Surrogate-model predictions

{"formula": "La(111) on VN(001) (rock salt structure)", "xc": "surrogate r²SCAN+rVV10", "remark": "this method has passed no lab check, and failed one on pairs that react", "interfacial cleavage energy [J/m²]": 2.16}
{"formula": "In(101) on Ti2N(111) (anti-rutile structure)", "xc": "surrogate r²SCAN+rVV10", "remark": "this method has passed no lab check, and failed one on pairs that react", "interfacial cleavage energy [J/m²]": 1.85}
{"formula": "NiSi2(111) grown on ZrGe(110)", "xc": "surrogate r²SCAN+rVV10", "work of separation (WoS) [J/m²]": 2.1}
{"formula": "ScB12(111) grown on CaI2(0001)", "xc": "surrogate r²SCAN+rVV10", "remark": "this method failed a lab check: work of separation", "work of separation (WoS) [J/m²]": 0.3}
{"formula": "film of K(110) on ZrSi(210)", "xc": "surrogate r²SCAN+rVV10", "remark": "this method has passed no lab check, and failed one on pairs that react", "interfacial cleavage energy [J/m²]": 0.9}
{"formula": "Nb3Ge(111) grown on NbAu2(10-10)", "xc": "surrogate r²SCAN+rVV10", "work of separation (WoS) [J/m²]": 4.42}
{"formula": "P63/mmc Ti2AlC(0001) on Cmcm ScGe2(021)", "xc": "surrogate r²SCAN+rVV10", "work of separation (WoS) [J/m²]": 3.81}
{"formula": "V3Si(100) grown on Ba3P14(010)", "xc": "surrogate r²SCAN+rVV10", "remark": "this method failed a lab check: work of separation", "work of separation (WoS) [J/m²]": 2.3}
{"formula": "Ge3N4(10-10) grown on YScO3(001)", "xc": "surrogate r²SCAN+rVV10", "work of separation (WoS) [J/m²]": 2.81}
{"formula": "MgV2O6(001) grown on Si2CN4(100)", "xc": "surrogate r²SCAN+rVV10", "work of separation (WoS) [J/m²]": 1.03}
{"formula": "InSb(100) grown on RbCaF3(100)", "xc": "surrogate r²SCAN+rVV10", "work of separation (WoS) [J/m²]": 0.55}
{"formula": "KNbO3(100) grown on cubic PbTiO3(100)", "xc": "surrogate r²SCAN+rVV10", "work of separation (WoS) [J/m²]": 1.09}
{"formula": "Ag3Sn(021) grown on SrMg2N2(0001)", "xc": "surrogate r²SCAN+rVV10", "remark": "this method failed a lab check: work of separation", "work of separation (WoS) [J/m²]": 1.11}
{"formula": "BeAl2O4(100) grown on SrMg2N2(10-11)", "xc": "surrogate r²SCAN+rVV10", "work of separation (WoS) [J/m²]": 2.3}
{"formula": "BaO(100) grown on Rb2Se3(010)", "xc": "surrogate r²SCAN+rVV10", "work of separation (WoS) [J/m²]": 0.36}
{"formula": "VRh3(110) grown on cubic PbTiO3(110)", "xc": "surrogate r²SCAN+rVV10", "remark": "this method failed a lab check: work of separation", "work of separation (WoS) [J/m²]": 2.96}
{"formula": "MoP2(010) grown on TaO2(101)", "xc": "surrogate r²SCAN+rVV10", "work of separation (WoS) [J/m²]": 2.09}
{"formula": "cubic ZrO2(111) grown on t-HfO2(001)", "xc": "surrogate r²SCAN+rVV10", "work of separation (WoS) [J/m²]": 1.42}
{"formula": "β-Co(100) grown on YB6(110)", "xc": "surrogate r²SCAN+rVV10", "work of separation (WoS) [J/m²]": 3.26}
{"formula": "K(110) on N-ended TaN(11−21) (ε-TaN structure)", "xc": "surrogate r²SCAN+rVV10", "remark": "this method has passed no lab check, and failed one on pairs that react", "interfacial cleavage energy [J/m²]": 1.33}
{"formula": "ZrTe2(0001) grown on Y2BiO2(001)", "xc": "surrogate r²SCAN+rVV10", "work of separation (WoS) [J/m²]": 1.89}
{"formula": "R-3 ZnTiO3(10-14) on P21/c NdCuS2(001)", "xc": "surrogate r²SCAN+rVV10", "work of separation (WoS) [J/m²]": 0.86}
{"formula": "LuPd(111) grown on Ge(100)", "xc": "surrogate r²SCAN+rVV10", "remark": "this method failed a lab check: work of separation", "work of separation (WoS) [J/m²]": 2.65}
{"formula": "PdAs2(100) grown on Al(111)", "xc": "surrogate r²SCAN+rVV10", "work of separation (WoS) [J/m²]": 1.58}